Calculated results with some random noise added

* monoclinic HfO2, silicon in place of one hafnium atom next to substitutional silicon on the hafnium sublattice: approximate HSE06 pair binding energy (Si_Hf(-1) + Si_Hf(-1) → Si_Hf–Si_Hf(-2)) 0.83 eV